Machine-learning estimates for possibly hypothetical materials (not first-principles results)

Al5AgBa7S15 (P31c) was studied in ML-r2SCAN+rVV10, where its estimated band-gap energy equals 3.00 eV.
Within ML-r2SCAN+rVV10, 1L-arsenene supported on TaN(100) is found to have an unrelaxed work of adhesion of 2.26 J/m².
The (100) face of SiSI2 (C2/c) was studied in ML-DFT (r2SCAN), where its IP equals 6.35 eV.
Within ML-hybrid DFT (HSE06), a carbon atom occupying a nitrogen lattice site (CN) in Ga7BN8 (Cm) (remark: further charges may be stable) is found to have a donor level (+/0) above E_v of 0.28 eV.
The (103) face of Sc2Hg3Ti (P4/mmm) was studied in ML-RPBE, where its RPBE ΔE_ads(*N) equals -2.03 eV.
Within ML-DFT (r2SCAN), RhRe (Immm) is found to have a bulk modulus of 342 GPa.
Within ML-hybrid DFT (HSE06), Gd4O4SeCl2 (I4/mmm) is found to have an estimated band-gap energy of 3.49 eV.
LiRhO2 (Fd-3m) was studied in ML-DFT (r2SCAN) (remark: without LO-TO splitting), where its highest optical phonon frequency at Γ equals 569 cm⁻¹.
Ga2Ru2Ti (I4/mmm) was studied in ML-DFT (r2SCAN), where its plasma frequency ω_p equals 2.58 eV.
Within ML-r2SCAN+U and HSE06, SrCaMnO2F5 (Fdd2) is found to have an electronic contribution to the dielectric constant of 2.44.
Within ML-DD-r2SCANH, CsAsF6 (Fm-3m) is found to have an estimated band-gap energy of 11.26 eV.
non-crystalline Si20.4Ge17.4O35.5N26.7 was studied in ML-r2SCAN+rVV10 (remark: a learned potential made the glass), where its Young's modulus E equals 115 GPa.
HfSiS(001)/AlF3(11-20) was studied in ML-r2SCAN+rVV10 with HSE06 band edges (remark: this method failed a lab check), where its φ_Bn equals 1.97 eV.
Within ML-hybrid DFT (HSE06), non-crystalline Sc18.9Si17.4Ti1.5O54.1N8.1 (remark: a learned potential made the glass) is found to have an estimated band gap including tail states of 4.27 eV.
Hf solute in Ag at 750 K was studied in ML-DFT (r2SCAN), where its grain-boundary segregation free energy ΔG_seg equals -0.08 eV.
The neutral sulfur vacancy (VS) in Cr3TlS5 (C2/m) (S-rich limit) was studied in ML-DFT (r2SCAN), where its formation enthalpy equals 2.76 eV.